ML-r2SCAN predicts that La3AgSiS7 (P63) (remark: without LO-TO splitting) has a highest zone-center phonon frequency of 534 cm⁻¹.
ML-r2SCAN with HSE06 band edges gives interstitial Ag in AgAlTe2 (#26) (in the growth that favours it most) (remark: further charges may be stable) a formation energy with Fermi level in mid gap of 1.0 eV.
ML-r2SCAN with HSE06 band edges gives the AuIn2–InAs(001) interface (remark: this method failed a lab check) an electron barrier of -0.3 eV.
ML-HSE06 gives a missing In atom in InGa3Te4 (#147) (remark: further charges may be stable) a transition level above valence band (0/-1) of 0.0 eV.
ML-r2SCAN gives Ca2Al3Si (#166) a formation energy of -0.4 eV per atom.
ML-r2SCAN+rVV10 with HSE06 band edges gives phosphorene monolayer supported on graphite (remark: this method failed a lab check) an electron barrier of 0.7 eV.
ML-r2SCAN predicts that LiGa3Sb2Te2 (001) (#115) has an ionization potential of 3.9 eV.
ML-r2SCAN predicts that Li2SrCr2Se5 (#156) has an estimated band gap of 0.7 eV.
ML-r2SCAN gives BaGeOF4 (#57) (remark: without LO-TO splitting) a highest zone-center phonon frequency of 784 cm⁻¹.
ML-HSE06 + SOC gives In0.3125Ga0.6875As0.9375P0.0625/In0.0625Ga0.9375As on AlAs0.8125P0.1875(110) (remark: this method failed a lab check) a hole barrier from the first layer into the second of 0.1 eV.
an ML model of a dielectric-dependent hybrid + SOC predicts that the junction between β-Al1.25Ga0.75O3 and β-Ga2O3, strained to β-Ga2O3 (−201) (remark: this method failed a lab check) has a hole barrier from the first layer into the second of -0.3 eV.
ML-r2SCAN with HSE06 band edges predicts that antisite S on the Al sublattice in AgAlS2 (#122) (remark: further charges may be stable) has a transition level above valence band (+1/0) of 0.7 eV.